At the ML-r2SCAN meta-GGA level, Hf9B12N2O in P63/mmc shows a CIELAB lightness L* of 75.

At the ML-r2SCAN meta-GGA level, Mg4AgIn7 in C2/m shows a CIELAB lightness L* of 94.

According to ML-r2SCAN meta-GGA, BaPd4Ge in C2/m has a CIELAB lightness L* of 78.

At the ML-r2SCAN meta-GGA level, Mg2Pd8Ga in C2/m shows a CIELAB lightness L* of 81.